We used a machine-learned model to estimate what the named method would give for every value below; these are not calculations or measurements. Some random noise has been added.

If you need the relaxed work of adhesion for an overlayer of Sb(0001) on Ta-terminated Ta2N(0001) (ε-Fe2N type) with Cr impurities at 8.3e14 cm⁻² at the buried interface (remark: this method has passed no lab check, and failed one on pairs that react), estimated r2SCAN+rVV10 gives 3.1 J m-2.
Next is the Mg_Ca–S_i center in fluorite calcium fluoride, where estimated HSE06 hybrid DFT puts the Eb for neutral defects (positive = bound) at 2.06 eV.
Going by estimated r2SCAN+rVV10, the impurity-modified work of separation for an interface holding N at 12.2 atoms per nm² between Mo(110) and W2C(111) (ζ-Fe2N type) (remark: this method has passed no lab check, and failed one on pairs that react) should be 3.8 J m-2.
For reference, the estimated r2SCAN meta-GGA energy of segregation (dopant at the optimal interface site minus dopant in the semiconductor) for substitutional Zn on the Si site at the buried interface of YGa2 (relaxed from COD 1523117)-covered Si(111) (remark: an idealized interface) is -2.1 eV.
Within the estimated r2SCAN+rVV10 approximation, the relaxed separation work (lower of the values for leaving the impurity on the film or on the substrate) for Pt(001) on WO3(010) (monoclinic tungsten trioxide type) with 3.6 atoms of S per square nanometre where the two meet (remark: this method failed a lab check: a work of adhesion's change between two substrates) takes the value about 0.4 J m-2.
According to estimated r2SCAN+rVV10, the relaxed work of adhesion for CeO2(111) (fluorite type) covered first with 1/4 ML of B and then with Ir(111) (remark: this method failed a lab check: a work of adhesion's change between two substrates) equals about 2.0 J m-2.
Q: What is the estimated HSE06 hybrid DFT incremental binding energy (separate cluster and interstitial minus the combined complex, all neutral) for one B atom in an interstitial position attached to the dopant-decorated vacancy C3V in diamond-cubic Ge (#227)? A: 4.0 eV.
The estimated r2SCAN meta-GGA data give the segregation energy per dopant atom for the Ge-on-Si substitution at the boundary between Si(111) and a film of Li (remark: an idealized interface) as -0.12 eV.
With the estimated r2SCAN+rVV10 functional, the separation energy per unit area (after relaxation, impurity kept on the side that minimizes the energy) for an overlayer of Zn(0001) on W-terminated WC(0001) (tungsten carbide type) with 1/3 ML of Si at the buried interface (remark: this method has passed no lab check, and failed one on pairs that react) works out to 2.22 J m-2.
As for Ir(001) on YVO4(100) (zircon type) with B at a dose of 1.0e15 cm^-2 trapped beneath the film (remark: not checked against measurements), the work of separation with estimated r2SCAN meta-GGA comes out at 0.6 J m-2.
The estimated HSE06 hybrid DFT number for the binding energy (positive if they attract) (between neutral defects) of B on Cu's site next to interstitial Cu in Cu2O (Pn-3m) is 1.8 eV.
The entry for the gold-vacancy pair (AuGa–VAs) in zinc-blende GaAs (F-43m, no. 216) records the estimated HSE06 hybrid DFT binding energy (positive if they attract) (between neutral defects) as about 2.3 eV.
Applied to Fe on Ge's site next to Mn on Si's site in zinc-blende SiGe (F-43m, an ordered alloy), estimated HSE06 hybrid DFT gives the pair binding energy (neutral pair from neutral constituents, > 0 is attractive) as about 1.73 eV.
In this work, the binding energy (positive if they attract) (between neutral defects) for cobalt substituting for copper neighboring hydrogen at an interstitial site in cuprite cuprous oxide at the estimated HSE06 hybrid DFT level is 1.90 eV.
Estimated r2SCAN+rVV10 impurity-modified work of separation for the Ni(111)/Hf-terminated SrHfO3(010) (orthorhombic perovskite type) interface with N at a coverage of 0.20 ML (remark: this method failed a lab check: a work of adhesion's change between two substrates): 1.4 J m-2.
If estimated HSE06 hybrid DFT is used for a defect pair of P incorporated on the Ge sublattice and interstitial C (P(Ge)–C(i)) in zinc-blende Si0.5Ge0.5 (ordered alloy phase), the resulting binding energy (positive if they attract) (between neutral defects) is about 1.7 eV.
Next is the Cd_{Ge}–In_{Ge} complex in Ge, where estimated HSE06 hybrid DFT puts the pairing energy for neutral pair from neutral constituents (> 0 is attractive) at 0.84 eV.
The table lists the estimated HSE06 hybrid DFT binding energy (positive if they attract) (between neutral defects) for a rhenium dopant on a germanium site next to an aluminum dopant on a germanium site in zinc-blende Si0.5Ge0.5 (atomically ordered alloy) as -0.1 eV.
